Estimates, from a fitted model

Columns: ML-estimated band gap E_g [eV]; ML-estimated volume per atom V₀ [Å^3]
Cu₂CdSn₀.₇Ge₀.₃Se₄ (I4̄, no. 82) = 0.96, 23.9
Tb2TiZnO6 = 3.48, 11.67
BaMnGe₂O₆ (C2/c, no. 15) = 3.23, 14.06
MnAsSe₃ = 1.58, 23.8
CeAlS₃ (Pnma, no. 62) = 1.91, 21.1
CsFeCoSb₄Te₉ = 0.27, 31.4
FLaS₀.₉Se₀.₁ = 2.75, 19.42
As₀.₉₄P₀.₀₆ (Cmce, no. 64) = 0.49, 23.1